Task: estimate the ML-r²SCAN+D3 result for glassy As46Ga12Te42 (remark: a learned potential made the glass).
Answer: formation energy 0.01 eV/atom

Q: What does ML-RPBE give for a (100)-oriented surface of MnYC2 (#38)?
A: The adsorption energy of C by RPBE is 2.53 eV.

Q: What does ML-r2SCAN meta-GGA give for ReW2Ca2RbO12 (#15)?
A: The formation energy is -2.56 eV per atom.

Task: estimate the ML model of a learned potential result for glassy 61.1SiO2–21.5Al2O3–17.4Sc2O3 (mol%).
Answer: density 2.74 g/cm³

Q: What does ML-r²SCAN+rVV10 with HSE06 band edges give for a cubic LaSe(100)/orthorhombic PtO2(010) Schottky contact (remark: this method failed a lab check)?
A: The electron barrier is 0.93 eV.

Task: estimate the ML-r²SCAN+rVV10 result for the face-centered cubic Rh(111)/cubic SrS(100) interface (remark: this method failed a lab check).
Answer: work of separation 1.32 J/m²

Task: estimate the ML-r²SCAN+U result for CoLiO2 (#129).
Answer: bulk modulus 137 GPa

Q: What does an ML model of the study of adsorption in HSE06+D4 (starting from r²SCAN's structures) give for the (0001) surface of Mo3Cu2N2 (P-3m1)?
A: The adsorption energy of H by HSE06+D4 is -0.36 eV.

Task: estimate the ML-r2SCAN meta-GGA result for amorphous La48Si28Al14Ti10 oxide (remark: a learned potential made the glass).
Answer: formation energy -3.42 eV/atom

Task: estimate the ML-r2SCAN meta-GGA result for Mn3Pd4CaY2 (#115).
Answer: estimated band gap 0.00 eV

Task: estimate the ML-r²SCAN with HSE06 band edges result for an yttrium-on-radium substitution in La<sub>2</sub>RaO<sub>4</sub> (Pnma) (growth conditions giving the lowest defect formation energy) (remark: further charges may be stable).
Answer: formation energy with Fermi level in mid gap -0.27 eV

Task: estimate the ML-r2SCAN meta-GGA result for Cu2YCaSr4Ba2 (#166).
Answer: shear modulus 8.2 GPa

Q: What does ML-r2SCAN meta-GGA give for ordered Ba1.5Ca0.5NpSe2S2 (#139)?
A: The mean lattice thermal conductivity with one isotope of each element at 300 K by the Boltzmann equation in r2SCAN is 2.10 W/(m K).

Q: What does ML-HSE06 with spin–orbit coupling give for InAs/In0.4375Al0.5625As on AlAs0.125Sb0.875(110) (remark: this method failed a lab check)?
A: The hole barrier from the first layer into the second is 0.13 eV.

Task: estimate the ML-r2SCAN meta-GGA result for CuRh2O (#225).
Answer: estimated band gap 0.00 eV

Task: estimate the ML-HSE06 with spin–orbit coupling result for InAs/In0.375Ga0.625As on Al0.375Ga0.625Sb(001) (remark: this method failed a lab check).
Answer: hole barrier from the first layer into the second -0.22 eV

Task: estimate the ML-r2SCAN meta-GGA result for AlN(0001) covered by V3Pt.
Answer: interface energy 2.45 J/m²

Task: estimate the ML-r2SCAN meta-GGA result for a (11-22)-oriented surface of V6Mn23Si4B6 (#164).
Answer: work function 4.16 eV

Task: estimate the ML-r²SCAN+rVV10 result for MoWBiKO8 (#5).
Answer: formation energy -2.13 eV per atom

Task: estimate the ML-HSE06 with spin–orbit coupling result for an Al0.75Ga0.25As0.5625Sb0.4375/GaAs1−xSbx (x = 0.6875) heterostructure on GaAs(001) (remark: this method failed a lab check).
Answer: hole barrier from the first layer into the second -0.63 eV

Q: What does ML-r2SCAN meta-GGA give for NiCeBC (#129)?
A: The estimated band gap is 0.00 eV.

Q: What does ML-r2SCAN meta-GGA give for AuPtLaSr (#151)?
A: The formation energy is -0.98 eV per atom.

Task: estimate the ML model of the study of a defect (r²SCAN+rVV10, against HSE06's band edges) result for the F interstitial (F_i) in ordered In0.75Ga0.25As (#215) (remark: further charges may be stable).
Answer: defect's formation energy in mid-gap, under the growth that favours it 0.94 eV

Task: estimate the ML-r2SCAN meta-GGA result for Cu3RhBa7 (#8).
Answer: estimated band gap 0.00 eV

Q: What does ML-BEEF-vdW, on RPBE's structures give for a (10-1)-oriented surface of V2Si4O13 (#1)?
A: The adsorption energy of CO by BEEF-vdW is -0.74 eV.

Task: estimate the ML-r²SCAN+rVV10 result for C16H16O5 (P21).
Answer: shear modulus 5.2 GPa

Q: What does ML-r²SCAN with HSE06 band edges give for C on O's site in CaMoO4 (I41/a) (remark: further charges may be stable)?
A: The transition level above valence band (+1/0) is 3.24 eV.

Q: What does ML-r2SCAN meta-GGA give for NbSr2N3 (#15)?
A: The shear modulus is 39.0 GPa.

Task: estimate the ML-HSE06 on a learned potential's paths result for Pb vacancy hopping in Bi3PbO7 (#20) (ion charge: 2, path: the easiest).
Answer: migration barrier 1.90 eV

Q: What does ML-r²SCAN+rVV10 with HSE06 band edges give for Pm-3n Mo3Ga(110) on F-43m BeS(110) (remark: this method failed a lab check)?
A: The electron barrier is 1.50 eV.

Task: estimate the ML-HSE06 hybrid DFT result for F-site As (AsF) in Rb12O5F2 (#12) (remark: further charges may be stable).
Answer: transition level above valence band (+1/0) 0.75 eV

Q: What does ML-r²SCAN+rVV10 with HSE06 band edges give for a monoclinic XeF4(10-2)/orthorhombic SrHfO3(001) junction, fit 2?
A: The valence offset (film less substrate) is -0.93 eV.